johachidolite (AlB₃CaO₇) | ML-r2SCAN | conduction-band density-of-states effective mass: 0.9 mₑ